## TaNbO5 (space group P21/c), Nb and Ta on each other's sites, charge: 0
ML-r2SCAN+U results
formation energy of a close antisite pair: 0.23 eV

## orthorhombic CuMgInTe3 (space group C222_1), carriers: holes
ML-HSE06 with spin-orbit coupling where it matters, averaged at 300 K, over all directions results
HSE06 mean hole effective mass m_h*: 0.62 mₑ

## cubic Rh7Pt(1 1 0) slab (space group Fm-3m)
ML-r2SCAN meta-GGA results
vacuum work function: 4.73 eV

## orthorhombic SrTb2Se4(3 0 2) slab (space group Pnma)
ML-r2SCAN meta-GGA results
E_surf: 0.66 J/m^2